Note: every value here is a machine-learned estimate of the named method's result; none was calculated or measured. Some random noise has been added.

When the AuGa (relaxed from COD 9008926)/Ge(110) heterointerface hosting In on a host lattice site (remark: an idealized interface) is treated with ML-predicted DFT (r2SCAN), the segregation energy (negative when the best interface site is more stable than a site inside the semiconductor) is -0.67 eV.
As for a single Sc interstitial added to a cluster of two Te substituted next to a vacancy in diamond cubic Si (Fd-3m), the interstitial detachment energy (cost of moving the added interstitial far from the cluster, all species neutral) with ML-predicted hybrid DFT (HSE06) comes out at about 2.0 eV.
Going by ML-predicted hybrid DFT (HSE06), the binding energy (positive if they attract) (between neutral defects) for Ca substituting for Si next to a C interstitial (Ca$_{\mathrm{Si}}$–C$_{\mathrm{i}}$) in quartz (SiO$_{2}$) (#154) should be 4.89 eV.
In the ML-predicted hybrid DFT (HSE06) description of H on Ge's site next to interstitial Cu in zinc-blende SiGe (F-43m, an ordered alloy), the pairing energy for neutral defects (energy released on pairing) is 3.04 eV.
The value we adopt for the ML-predicted r2SCAN+rVV10 work of separation after relaxation of the Pd(111)/RuO2(100) (rutile type) stack with an amount of F equivalent to 1/3 ML between the layers (remark: this method has passed no lab check, and failed one on pairs that react) is 1.9 J/m2.
